Machine-learning estimates, not calculations

At the surrogate HSE06 hybrid DFT level, Sc incorporated on the Zr sublattice neighboring F incorporated on the O sublattice in monoclinic hafnium zirconate (HfZrO₄) (Pc) (an ordered alloy) (remark: shallow levels aren't counted) shows a charge-state transition level (+/0) referenced to the VBM of 0.5 eV.

According to ML-predicted HSE06 hybrid DFT, a Ga vacancy neighboring Sn incorporated on the Zn sublattice in monoclinic indium gallium zinc oxide (InGaZnO₄) (P2/m) (an ordered alloy) (remark: shallow levels aren't counted) has a charge-state transition level (2+/0) referenced to the VBM of 0.99 eV.